At the ML-r2SCAN shifted to the HSE06 gap level, Ba3Sr3Te2I4O8 (P21/c) shows a n(589 nm) of 2.0.